Surrogate-model predictions

{"formula": "orthorhombic SrGd2O4(100)/rhombohedral RbSmS2(0001)", "xc": "ML-predicted r²SCAN+rVV10", "work of separation W_sep [J m-2]": 0.82}
{"formula": "cubic NdPt2(110)/orthorhombic Ca3AsN(100)", "xc": "ML-predicted r²SCAN+rVV10", "remark": "this method failed a lab check: work of separation", "work of separation W_sep [J m-2]": 1.77}
{"formula": "Mo(110) on a ThO2(111) substrate", "xc": "ML-predicted r²SCAN+rVV10", "remark": "this method failed a lab check: a work of adhesion's change between two substrates", "work of separation W_sep [J m-2]": 1.48}
{"formula": "monoclinic TiO(001)/orthorhombic Cu3Al(100)", "xc": "ML-predicted r²SCAN+rVV10", "work of separation W_sep [J m-2]": 2.19}